Estimates, from a fitted model

Columns: ML-estimated enthalpy of formation [eV/at.]; ML-estimated Debye temperature θ_D [K]; ML-estimated rigidity modulus [GPa]
Ni3W5 | -0.03 371 125
Cu23C6 | 0.30 345 52
CuP3 | -0.16 431 50.0
Ga9Ru2 | -0.30 323 58
Mn4.5Ni1.5N5.4 | -0.32 501 74
HfCuO3 | -2.6 393 64
PCCl | 0.25 158 4.09
HPt | 0.09 262 51
RhBr3 | -0.59 164 13.4
HgClO4 | -0.27 181 10.6
AlBrO | -2.5 321 27.1
CaCo3Br8 | -1.1 152 8.5
dysprosium indate | -2.9 406 64
Ca3As4Pb3O19 | -1.8 368 44.6
HO3 | -0.03 270 7.2
O4.222N0.6C0.4 | -0.13 227 6.3
Tm6Ag4Te11 | -1.1 174 21.6
MnBiSbSe4 | -0.44 170 15.3
gallane | 0.17 257 7.9
Sr2Mn3Zn4P6 | -0.72 328 40.1
Ca2BeP2 | -1.1 451 39.2
AlOsH4O4 | -1.4 450 41.6
osmium tetrachloride | -0.57 147 8.1
TlAg2Se2 | -0.18 133 12.1